Surrogate-model predictions

P-4m2 AlGaAs2(100) [zincblende (110)] on P2/c ZnWO4(110) by ML-estimated r2SCAN+rVV10 => interface separation energy 1.05 J/m2
P63/mcm Zr5Al3C(10-10) on an I4/m Ba2CaWO6(001) substrate by ML-estimated r2SCAN+rVV10 (remark: this method failed a lab check: work of separation) => interface separation energy 1.54 J/m2
Fm-3m Cu(100) on a P-4m2 InGaSb2(100) [zincblende (110)] substrate by ML-estimated r2SCAN+rVV10 (remark: this method failed a lab check: work of separation) => interface separation energy 1.73 J/m2
P4mm BaTiO3(100) on a Fm-3m LiH(100) substrate by ML-estimated r2SCAN+rVV10 => interface separation energy 1.56 J/m2
Pnma Co2Si(100) on a Cmcm ScGe2(021) substrate by ML-estimated r2SCAN+rVV10 => interface separation energy 3.95 J/m2
Fm-3m YB12(100) on a R-3m Bi3Se4(0001) substrate by ML-estimated r2SCAN+rVV10 => interface separation energy 1.34 J/m2
F-43m GaAs(111)A on a F-43m ZnSe(111)A substrate by ML-estimated r2SCAN+rVV10 => interface separation energy 0.77 J/m2
Pnnm Pd2B(010) on a P4/mmm BaNb4O6(001) substrate by ML-estimated r2SCAN+rVV10 => interface separation energy 1.34 J/m2